Surrogate-model predictions for materials that may not exist (not first-principles results).

When Sr<sub>3</sub>MnTi<sub>2</sub>O<sub>9</sub> (space group P-3m1, no. 164) is calculated with ML-r2SCAN+U shifted to the HSE06 gap, the ν<sub>d</sub> is 14.7.
We ran ML-r2SCAN meta-GGA on TiCuAuHg (space group F-43m, no. 216) and found that its elastic modulus (E) is 73 GPa.
When Se<sub>18</sub>H<sub>12</sub>Lu<sub>2</sub>O<sub>14</sub> (space group P-3, no. 147) is calculated with ML-r2SCAN+SOC, the r2SCAN band gap with spin-orbit coupling is 1.02 eV.
We ran ML-r2SCAN+rVV10 on AgInGe2Se6 (space group Cc) and found that its volume is 27.5 Å³ per atom.
We ran ML-r2SCAN meta-GGA on Na<sub>7</sub>Ba<sub>4</sub>CaMg<sub>4</sub>SiO<sub>4</sub>(PO<sub>4</sub>)<sub>7</sub> (space group P1, no. 1) and found that its α<sub>e</sub> is 3.44.
When Er<sub>3</sub>O<sub>2</sub>F<sub>5</sub> (space group Pnma, no. 62) (at 300 K) is calculated with ML-r2SCAN meta-GGA, the phonon thermal conductivity is 2.66 W/mK.
We ran ML-r2SCAN+rVV10 and r2SCAN on C<sub>10</sub>H<sub>24</sub>BrN<sub>2</sub>NaO<sub>5</sub> (space group C2, no. 5) and found that its largest energy harvesting figure of merit e<sub>31</sub>,f²/ε is 0.83 GPa.
We ran ML-r2SCAN+SOC on KSrSbBr<sub>6</sub> (space group P312, no. 149) and found that its r2SCAN band gap with spin-orbit coupling is 2.92 eV.
When YNi<sub>2</sub>Si<sub>2</sub> (space group Pbcm, no. 57) is calculated with ML-r2SCAN meta-GGA, the ZPE is 42.8 meV atom⁻¹.
When Ni<sub>12</sub>Ir<sub>4</sub>Pd<sub>7</sub>Pt<sub>21</sub> (space group C2/m, no. 12) is calculated with ML-r2SCAN meta-GGA, the E<sub>coh</sub> is 5.35 eV per atom.
When RbNpF<sub>6</sub> (space group R-3m, no. 166) is calculated with ML-r2SCAN+U, the net magnetization is 0.248 μB per atom.
When ZrFeInSi<sub>2</sub> (space group I-4m2, no. 119) is calculated with ML-r2SCAN meta-GGA, the interband ε<sub>2</sub> at 3 eV is 17.0.